Estimated by a model fitted to DFT

zinc-blende Si0.5Ge0.5, O_i-F_Ge pair, alloy with ordered site occupancy by estimated HSE06 → binding energy (positive if they attract) (between neutral defects) 1.43 eV
InGaZnO4 (P2/m), Cd on In's site next to Sr on Ga's site, an ordered alloy by surrogate HSE06 → binding energy (positive if they attract) (Cd_In(-1) + Sr_Ga(0) → Cd_In–Sr_Ga(-1)) 0.25 eV
monoclinic gallium(III) oxide, Vac_Ga-Sc_Ga pair by estimated HSE06 → binding energy (positive if they attract) (Sc_Ga(0) + v_Ga(-1) → Sc_Ga–v_Ga(-1)) 0.07 eV
theta-Al2O3 (C2/m), Hf on Al's site next to Zn on Al's site by estimated HSE06 → binding energy (positive if they attract) (Hf_Al(+1) + Zn_Al(-1) → Hf_Al–Zn_Al(0)) 0.68 eV
β-silicon nitride, P_Si-Hf_Si pair by ML-HSE06 → binding energy (positive if they attract) (between neutral defects) 0.95 eV
zinc-blende InP (F-43m), Be on In's site next to interstitial Ni by ML-estimated HSE06 → binding energy (positive if they attract) (Be_In(-1) + Ni_i(0) → Be_In–Ni_i(-1)) 0.29 eV
wurtzite AlN (P63mc), Mn on Al's site next to interstitial H by surrogate HSE06 → binding energy (positive if they attract) (Fermi level at mid-gap) 1.31 eV
zinc-blende ZnSe (#216), Be_i-O_Se pair by ML-predicted HSE06 → binding energy (positive if they attract) (between neutral defects) 0.61 eV
cubic scandia, Zn_Sc-S_O pair by ML-predicted HSE06 → binding energy (positive if they attract) (S_O(+2) + Zn_Sc(-1) → S_O–Zn_Sc(+1)) 1.84 eV
sinoite (disilicon dinitride oxide), Mn_i-Cl_N pair by estimated HSE06 → binding energy (positive if they attract) (between neutral defects) 0.81 eV
2H-WS2 (P63/mmc), C on S's site next to Zn on W's site by estimated HSE06 → binding energy (positive if they attract) (between neutral defects) 0.84 eV
cuprite copper(I) oxide, Sr_Cu-Si_Cu pair by ML-predicted HSE06 → binding energy (positive if they attract) (Si_Cu(0) + Sr_Cu(+1) → Si_Cu–Sr_Cu(+1)) 0.43 eV
diamond cubic Si (Fd-3m), interstitial Cl next to interstitial Cr by surrogate HSE06 → binding energy (positive if they attract) (Cl_i(0) + Cr_i(+1) → Cl_i–Cr_i(+1)) 0.93 eV
c-boron nitride, Y_B-Ge_B pair by estimated HSE06 → binding energy (positive if they attract) (between neutral defects) 0.24 eV
monoclinic zirconium dioxide (#14), Na_i-La_Zr pair by ML-HSE06 → binding energy (positive if they attract) (La_Zr(-1) + Na_i(+1) → La_Zr–Na_i(0)) 0.35 eV
wurtzite gallium nitride (#186), Na_i-Vac_Ga pair by ML-estimated HSE06 → binding energy (positive if they attract) (between neutral defects) 3.5 eV